Approximate values from a learned model for materials that may not exist (not simulated directly):

| formula | method | remark | predicted Tauc gap [eV] |
|---|---|---|---|
| amorphous Ta90Co10 oxide | ML-r2SCAN with HSE06's shift | a learned potential made the glass; this method failed a lab check | 4.58 |
| amorphous Co93Li7 oxide | ML-r2SCAN with HSE06's shift | a learned potential made the glass; this method failed a lab check | 3.62 |
| melt-quenched amorphous ZrNbWOx (Zr:Nb:W = 56:30:14) | ML-r2SCAN with HSE06's shift | a learned potential made the glass; this method failed a lab check | 4.18 |
| amorphous Y62Si22B16 oxide | ML-r2SCAN with HSE06's shift | a learned potential made the glass; this method failed a lab check | 5.98 |
| amorphous Co35Si34Zn31 oxide | ML-r2SCAN with HSE06's shift | a learned potential made the glass; this method failed a lab check | 4.12 |
| melt-quenched amorphous Si-Zr-O-N (cation ratio Si:Zr = 75:25, N/(N+O) = 0.28) | ML-r2SCAN with HSE06's shift | a learned potential made the glass; this method failed a lab check | 4.13 |
| amorphous Mn50Hf31Si19 oxide | ML-r2SCAN with HSE06's shift | a learned potential made the glass; this method failed a lab check | 3.95 |
| melt-quenched amorphous Ga–Ge–As–Se (16 at.% Ga, 14 at.% Ge, 16 at.% As and 54 at.% Se) | ML-r2SCAN with HSE06's shift | a learned potential made the glass; this method failed a lab check | 1.43 |
| melt-quenched amorphous TaYOx (Ta:Y = 54:46) | ML-r2SCAN with HSE06's shift | a learned potential made the glass; this method failed a lab check | 4.95 |
| melt-quenched amorphous KBOx (K:B = 51:49) | ML-r2SCAN with HSE06's shift | a learned potential made the glass; this method failed a lab check | 5.52 |
| melt-quenched amorphous Ge–Sb–Se–S (25 at.% Ge, 20 at.% Sb, 14 at.% Se and 41 at.% S) | ML-r2SCAN with HSE06's shift | a learned potential made the glass; this method failed a lab check | 1.28 |
| amorphous Ti56Si28Ge16 oxide | ML-r2SCAN with HSE06's shift | a learned potential made the glass; this method failed a lab check | 4.40 |
| melt-quenched amorphous GeYPOx (Ge:Y:P = 61:34:5) | ML-r2SCAN with HSE06's shift | a learned potential made the glass; this method failed a lab check | 4.86 |
| melt-quenched amorphous ZrLaPbOx (Zr:La:Pb = 60:30:10) | ML-r2SCAN with HSE06's shift | a learned potential made the glass; this method failed a lab check | 4.27 |
| amorphous Zr76Co24 oxide | ML-r2SCAN with HSE06's shift | a learned potential made the glass; this method failed a lab check | 4.36 |
| melt-quenched amorphous SiS (atomic ratio Si:S = 75:25) | ML-r2SCAN with HSE06's shift | a learned potential made the glass; this method failed a lab check | 1.56 |
| melt-quenched amorphous Nb–Sb–Se (21 at.% Nb, 46 at.% Sb and 33 at.% Se) | ML-r2SCAN with HSE06's shift | a learned potential made the glass; this method failed a lab check | 0.98 |
| melt-quenched amorphous Al-Si-Sc-O-N (cation ratio Al:Si:Sc = 51:28:21, N/(N+O) = 0.26) | ML-r2SCAN with HSE06's shift | a learned potential made the glass; this method failed a lab check | 4.79 |
| melt-quenched amorphous Al-Zr-Si-O-N (cation ratio Al:Zr:Si = 70:24:6, N/(N+O) = 0.32) | ML-r2SCAN with HSE06's shift | a learned potential made the glass; this method failed a lab check | 4.05 |
| melt-quenched amorphous Ge–Te–Se (45 at.% Ge, 18 at.% Te and 37 at.% Se) | ML-r2SCAN with HSE06's shift | a learned potential made the glass; this method failed a lab check | 0.73 |
| amorphous W69Pb21Ge10 oxide | ML-r2SCAN with HSE06's shift | a learned potential made the glass; this method failed a lab check | 4.07 |
| melt-quenched amorphous SiTiAlLiOx (Si:Ti:Al:Li = 54:21:15:10) | ML-r2SCAN with HSE06's shift | a learned potential made the glass; this method failed a lab check | 4.67 |
| melt-quenched amorphous Al-Hf-O-N (cation ratio Al:Hf = 77:23, N/(N+O) = 0.23) | ML-r2SCAN with HSE06's shift | a learned potential made the glass; this method failed a lab check | 4.55 |
| melt-quenched amorphous TaTiSrOx (Ta:Ti:Sr = 66:24:10) | ML-r2SCAN with HSE06's shift | a learned potential made the glass; this method failed a lab check | 4.40 |
| melt-quenched amorphous Si-Al-O-N (cation ratio Si:Al = 78:22, N/(N+O) = 0.58) | ML-r2SCAN with HSE06's shift | a learned potential made the glass; this method failed a lab check | 5.06 |
| amorphous As19Ge8S73 | ML-r2SCAN with HSE06's shift | a learned potential made the glass; this method failed a lab check | 2.33 |
| melt-quenched amorphous Ge–As–S (22 at.% Ge, 51 at.% As and 27 at.% S) | ML-r2SCAN with HSE06's shift | a learned potential made the glass; this method failed a lab check | 1.03 |
| amorphous Si82Cu18 oxide | ML-r2SCAN with HSE06's shift | a learned potential made the glass; this method failed a lab check | 4.96 |
| melt-quenched amorphous NbTeLaOx (Nb:Te:La = 55:32:13) | ML-r2SCAN with HSE06's shift | a learned potential made the glass; this method failed a lab check | 3.89 |
| melt-quenched amorphous Ta–Se–S (33 at.% Ta, 12 at.% Se and 55 at.% S) | ML-r2SCAN with HSE06's shift | a learned potential made the glass; this method failed a lab check | 2.30 |
| melt-quenched amorphous tantalum aluminum lanthanum silicon oxide (Al/(Ta+Al+La+Si) = 0.16, La/(Ta+Al+La+Si) = 0.04, Si/(Ta+Al+La+Si) = 0.04) | ML-r2SCAN with HSE06's shift | a learned potential made the glass; this method failed a lab check | 4.78 |
| melt-quenched amorphous AlBiSiOx (Al:Bi:Si = 64:22:14) | ML-r2SCAN with HSE06's shift | a learned potential made the glass; this method failed a lab check | 4.34 |